Output of a DFT surrogate for materials that may not exist:

At the ML-r²SCAN level, V₃Mo₈Ge [R3m] shows a bulk modulus of 237 GPa.